Compound & Space group & Case & Theory & Result \\
\hline
orthorhombic MgSb & Pbca, #61 & - & ML-DFT-r2SCAN & isotropic average of the lattice thermal conductivity tensor at 300 K without isotopic disorder (phonon Boltzmann equation, r2SCAN meta-GGA) 2.97 W m⁻¹ K⁻¹ \\
Rb5Co2O4Br & I4mm & at 300 K & ML-DFT-r2SCAN & k$_{L}$ (no isotope scattering) 0.72 W m⁻¹ K⁻¹ \\
tetragonal Ag$_{4}$ZrSe$_{4}$ & I$\bar{4}$2m, #121 & - & ML-DFT-r2SCAN & isotropic average of the lattice thermal conductivity tensor at 300 K without isotopic disorder (phonon Boltzmann equation, r2SCAN meta-GGA) 0.49 W m⁻¹ K⁻¹ \\
Lu4Ti3O12 & P-1 & - & ML-DFT-r2SCAN & isotropic average of the lattice thermal conductivity tensor at 300 K without isotopic disorder (phonon Boltzmann equation, r2SCAN meta-GGA) 3.9 W m⁻¹ K⁻¹ \\